| Crystal | Symmetry | System | Theory | Remark | Result |
|---|---|---|---|---|---|
| TiFeCoSi2 | I-4m2 | - | ML-r²SCAN | - | interband ε2 (3 eV) 13.6 |
| Cs2LiBi(BO3)2 | Cc | - | ML-r²SCAN | - | isochoric specific heat at 298 K 0.351 J/(g K) |
| LaPb3 | Pm-3m | - | ML-r²SCAN | probably metallic, and in good metals electrons carry most of the heat | minimum lattice thermal conductivity 0.297 W/(m K) |
| Rb2TlPaF8 | I-4m2 | - | ML-r²SCAN shifted to the HSE06 gap | - | direct absorption at 589 nm 0.0 per μm |
| Ce10I2Br25Cl3 | P1 | - | ML-r²SCAN+rVV10 shifted to the HSE06 gap | - | refractive index at long wavelengths 1.93 |
| Fe6Cu9Pt10 | R3m | - | ML-r²SCAN | - | resistivity times mean free path along best axis 11.4 ×10⁻¹⁶ Ω m² |
| GaAlP2 | I-42d | interstitial H, in the growth that favours it most | ML-r²SCAN with HSE06 band edges | further charges may be stable | formation energy with Fermi level at valence band top (charge -1) 3.48 eV |
| KSnHgRhPbO6 | P2/m | at 300 K | ML-r²SCAN | - | lattice thermal conductivity (c) 1.70 W/(m K) |
| La2Al3 | Fdd2 | - | ML-r²SCAN | - | interband ε2 (1.25 eV) 34.3 |
| ScGaTe3 | Pnma | - | ML-r²SCAN+rVV10 shifted to the HSE06 gap | - | direct absorption at 589 nm 8.5 per μm |
| BaNbPtB6 | P312 | - | ML-r²SCAN | - | vibrational free energy (200 K) 72.6 meV/atom |
| ordered Mg0.75Cd0.25Se | P-4m2 | - | ML-r²SCAN+rVV10 and r²SCAN | - | hole polaron binding 59 meV |
| RuCaCl3 | Pnma | - | ML-r²SCAN+rVV10 shifted to the HSE06 gap | - | efficiency of an ideal solar cell 0.5 μm thick by direct absorption 22.5 % |
| AlBS3 | Cmc21 | - | ML-r²SCAN+rVV10 | - | distance to the next valence band 0.120 eV |
| Hg3NiTa2O9 | P-3m1 | at 300 K | ML-r²SCAN+U | - | lattice thermal conductivity (c) 2.50 W/(m K) |
| Ta2MoCr | P4/mmm | - | ML-r²SCAN | - | interband ε2 (5 eV) 16.4 |
| MoNiPtO4 | Imma | - | ML-r²SCAN+U | - | density 8.30 g/cm³ |
| RbNbBr3F3 | R3m | - | ML-r²SCAN+rVV10 | - | hole mass (in the ab plane) 2.01 m_e |
| RaSrMgWO6 | F-43m | - | ML-r²SCAN+SOC | - | conduction spin splitting 0.0 meV |
| lutetium carbodiimide | R32 | - | ML-r²SCAN | - | net magnetic moment 0.000 μB per atom |
| Se7O6F30 | P-1 | - | ML-r²SCAN+rVV10 | - | density 3.64 g/cm³ |
| Sr2Mg3AlSn4 | P-4m2 | - | ML-r²SCAN | - | formation energy with spin-orbit coupling -0.40 eV/atom |
| YMg5P3S4O10 | Fmm2 | - | ML-r²SCAN+rVV10 shifted to the HSE06 gap | - | onset of direct absorption at 1 per μm 4.99 eV |
| Ca2Ga3Ge | Pmm2 | - | ML-r²SCAN | - | density 4.40 g/cm³ |